Approximate values from a learned model for known or invented materials (not calculations)

When MgAg2Se2 in P-3m1 is calculated with ML-HSE, the ε_∞ is 7.61.

We ran ML-HSE on RaWO4 in P2_1/m and found that its ε_∞ is 3.79.

We ran ML-r²SCAN on Ra4Li4Cu4O7 in Fmm2 and found that its ε_∞ is 5.05.

We ran ML-HSE on Pb2Si15O32 in P1 and found that its ε_∞ is 2.46.

We ran ML-r²SCAN on Rb3MgTiCl9 in P-3m1 and found that its clamped-ion permittivity ε_∞ computed with the r2SCAN functional is 2.99.

We ran ML-r²SCAN on Hf2MgGa2As2O13 in C2/m and found that its clamped-ion permittivity ε_∞ computed with the r2SCAN functional is 3.97.

When Ca5MgS6 in C2/m is calculated with ML-r²SCAN, the ε_∞ is 4.69.

We ran ML-r2SCANh on LuCuSe2 in P3m1 and found that its ε_∞ is 7.77.

We ran ML-r²SCAN on Ge2Br3 in P-1 and found that its clamped-ion permittivity ε_∞ computed with the r2SCAN functional is 5.13.

When K3BS3O12 in Ibca is calculated with ML-r²SCAN, the ε_∞ is 2.24.

When Sc2MoO6 in I4_1/acd is calculated with ML-HSE, the ε_∞ is 4.19.

When YAc3Be4O10 in P1 is calculated with ML-HSE, the ε_∞ is 3.76.

When KP3O6(SeO3)2 in R32 is calculated with ML-r2SCANh, the ε_∞ is 2.73.

We ran ML-HSE on Mg3Er2O5Br2 in I4/mmm and found that its ε_∞ is 3.45.

When La2SiP2O2 in Ibam is calculated with ML-HSE, the ε_∞ is 7.12.

We ran ML-r²SCAN on ScMg(CN2)N in R3m and found that its ε_∞ is 4.85.